Values estimated by a neural network for real and hypothetical materials (not calculations).

Sr3TeO6 in P21/c; ML-GW (G0W0@r²SCAN); predicted direct band gap: 6.36 eV
LiSr3PO6 in Pc; ML-r2SCAN meta-GGA; wavenumber of the most intense infrared band: 762 cm⁻¹
NaSr3Ag7S3F8 in P4/nmm; ML-r2SCAN meta-GGA; vibrational free energy at 200 K: 3.3 meV per atom
Ir2CoAu in Fm-3m; ML-r2SCAN meta-GGA; optical absorption per unit volume of a small spherical particle in water between 700 and 1350 nm: 2.33 μm²/μm³